Q: What does ML-r2SCAN+rVV10 give for Ba3GaAs3 (Cmce)?
A: The average electron effective mass is 0.59 m_e.

Q: What does ML-r2SCAN+rVV10 give for K2NaAgCl4 (Imma, No. 74)?
A: The average electron effective mass is 0.46 m_e.

Q: What does ML-r2SCAN+rVV10 give for Rb2Ce2HfS6 (C2/m, No. 12)?
A: The average electron effective mass is 1.19 m_e.

Task: estimate the ML-r2SCAN+U result for CrNbF6 (I4/mmm, No. 139).
Answer: average electron effective mass 8.4 m_e

Q: What does ML-r2SCAN+rVV10 give for Y2Ga4Sn2Te11 (P-1, No. 2)?
A: The average electron effective mass is 0.47 m_e.

Q: What does ML-r2SCAN+rVV10 give for Cs3TiGa2Te8 (C2/m)?
A: The average electron effective mass is 1.32 m_e.

Q: What does ML-r2SCAN+rVV10 give for MoO(V2O7) (C2/m, No. 12)?
A: The average electron effective mass is 0.95 m_e.

Task: estimate the ML-r2SCAN+rVV10 result for Ge2SeS3 (P4_2/nmc, No. 137).
Answer: average electron effective mass 0.36 m_e

Task: estimate the ML-r2SCAN+rVV10 result for C2B2O4·2H2O (P2_1/c, No. 14).
Answer: average electron effective mass 5.9 m_e

Q: What does ML-r2SCAN+rVV10 give for Y7CdCl12 (R-3, No. 148)?
A: The average electron effective mass is 2.37 m_e.

Q: What does ML-HSE06 with spin-orbit coupling where it matters, over all directions give for MgGeSb2 (I-42d)?
A: The average electron effective mass is 0.187 m_e.

Task: estimate the ML-r2SCAN, without spin-orbit coupling, over all directions result for Ni2ZnO3 (P-3m1, No. 164).
Answer: average electron effective mass 0.33 m_e